Calculated results with some random noise added

formula & space group & system & method & remark & result \\
\hline
wurtzite GaN & P63mc & Ca occupying one Ga site directly beside the H_i defect & approximate HSE06 & - & thermodynamic +1/0 level above the valence band 0.38 eV \\
α-Al2O3 & - & complex of Hf at an Al site and substitutional Zr on the Al sublattice & approximate HSE06 & - & +1/0 charge-state transition energy above the VBM 6.64 eV \\
monoclinic ZrO2 & - & La_Zr-F_i complex & approximate HSE06 & the host may rearrange around La_Zr–F_i(0); the host may rearrange around F_i(0); F_i can rearrange into a lower defect & binding energy, neutral complex from neutral partners 2.74 eV \\
bulk hexagonal BN & - & interstitial P atom with charge -1 & approximate r2SCAN & - & migration barrier (within the (0 0 1) plane) 1.31 eV \\
sinoite (Si2N2O) & - & N_O-N_O pair & approximate HSE06 & - & binding energy for N_O(+1) + N_O(+1) → N_O–N_O(+2) 2.22 eV \\
SiGe, ordered as zinc blende (the real alloy is random) & - & extra, interstitial O atom beside a F interstitial & approximate HSE06 & F_i can rearrange into a lower defect & equilibrium binding energy at the conduction band's bottom 0.39 eV \\
diamond cubic Si & Fd-3m & H_i interstitial beside Pt on the Si site & approximate HSE06 & - & location of ε(+1/0) above the valence band edge 0.58 eV \\
rutile SnO2 & - & complex of F in place of one O atom and Ga substituting for Sn & approximate HSE06 & - & binding energy for all-neutral constituents 2.77 eV \\
tetragonal GeO2 & - & F on the O sublattice paired with N occupying one O site at nearest-neighbour distance & approximate HSE06 & - & binding energy (positive if they attract) (F_O(+1) + N_O(0) → F_O–N_O(+1)) -0.16 eV \\
rhombohedral YOF & - & interstitially diffusing Na in the +1 charge state & approximate r2SCAN & - & migration enthalpy (within the (0 0 1) plane) 3.45 eV \\
MgO & - & substitutional C on the O sublattice diffusing with a O vacancy, q = 0, rock-salt, unpaired electrons: 2 & approximate r2SCAN & If the spin changes on the way, to 0 unpaired electrons, the barrier in r2SCAN could be as low as 3.45 eV; If the spin changes on the way, to 0 unpaired electrons, the barrier in HSE06 could be as low as 3.22 eV & rate-limiting migration barrier (in all three dimensions) 3.63 eV \\
beta-Ga2O3 & C2/m & Sn on Ga's site next to Ti on Ga's site & approximate HSE06 & - & equilibrium binding energy at the host's own trapped hole's level -0.53 eV \\
polar orthorhombic HfO2 & - & Al on Hf's site next to N on O's site & approximate HSE06 & Al_Hf–N_O(+4) has rearranged away from the named sites; the host may rearrange around Al_Hf(+1); the host may rearrange around N_O(+7); N_O(+7) may not be converged & binding energy with the Fermi level at the host's own trapped hole's level 1.71 eV \\
HfZrO4 & Pc & Mg on Hf's site next to a vacancy of O, an ordered alloy & approximate HSE06 & the host may rearrange around Mg_Hf–v_O(+2); a lower state of Mg_Hf–v_O(+2) may be missing & ε(+2/0) referenced to the valence band edge 1.28 eV \\
alpha-quartz SiO2 & P3221 & Hf_Si-Sn_Si pair & approximate HSE06 & - & ε(+1/0) − E_V 0.69 eV \\
wurtzite AlN & - & complex of a Ge atom occupying an Al site and a vacancy on the Al site & approximate HSE06 & - & 0/-1 level, VBM-referenced 2.3 eV \\